Calculated results with some random noise added

## m-HfO2, C_O-H_i complex
approximate HSE06 results
remark: C_O–H_i(+7) may not be converged; C_O–H_i(+5) may not be converged
+7/+5 ionization level above the VBM: 1.72 eV